Estimates, from a fitted model

# ML-estimated refractive index; ML-estimated incompressibility [GPa]; ML-estimated thermal conductivity [W/(m K)]; ML-estimated melting temperature [K]
BiIMnS2, 3.06 35.3 0.85 1088
Zn3CoN3, 2.81 142 5.8 1385
GdI3O12, 1.85 51 2.39 790
Rb0.95Na0.05FeS2O8, 1.69 35.7 3.06 991
H8I2O13P4Sn2, 1.77 20.2 1.29 589
RbSbTeO6, 1.82 97 4.11 1515
AgInS2SeSn, 3.15 40.1 0.421 922
Bi2Ge3Ni3S9, 3.41 43.4 1.50 1056
Ca2Li2O12Se3, 1.65 54 1.93 1074
Al1.24Ga0.76O3, 1.81 220 9.8 1994
Br6O8S2Te, 1.91 10.7 1.26 365
B3O6Tm, 1.74 156 6.2 1491
monoclinic O8Pb3Ta2 (C2/c), 2.40 76 1.32 1502
Co2K2O12S3, 1.59 41.0 2.49 1037
H2Nd3O4Se2Ta, 2.47 83 1.76 1611
Y0.31Hf0.69S1.9, 2.74 41.9 3.09 1777
Ba7C3Cl6GeO12, 1.70 45.0 1.29 1334
AlBeGeHS5, 2.20 37.5 2.92 1024
Ba5ClP3S12, 2.10 34.9 0.92 1367
CoEuO3, 2.83 177 5.9 1859
monoclinic H4InLi (P21/c), 1.79 9.7 2.91 342
Cd0.0124Ca0.2976Sr0.38Ba0.31F2, 1.45 64 1.83 1448
Cs2F4Ni, 1.49 31.8 1.35 1056
CdF, 2.03 60 4.55 890
BaNa2O5Yb2, 1.87 93 2.96 2024
Tm2Cu3Rh6O15, 3.05 185 4.73 1663
Hf2RuS7Sr, 2.87 48.1 1.75 1569
rhombohedral O9Sr3Yb4 (R3), 1.90 118 2.79 2427
Au4Cl6Hg2Se5, 2.59 21.8 0.61 627
Sb2S2.9F0.1, 3.68 27.3 1.06 807
Co2Na2O12W3, 2.05 85 2.42 1348
triclinic Ho2MoO12S3 (P-1), 1.85 54 1.77 1003